These calculated values have been blurred a little, so none is exact

wurtzite GaN (space group P63mc), F(N)-O(N)
functional: approximate HSE06
pair binding energy (energy cost of separating the pair) for neutral pair from neutral constituents: 0.02 eV

cassiterite (SnO2), F(O)-Sb(Sn)
functional: approximate HSE06
pair binding energy (energy cost of separating the pair) for (F(O)-Sb(Sn))²⁺ from F(O)¹⁺ + Sb(Sn)¹⁺: -0.14 eV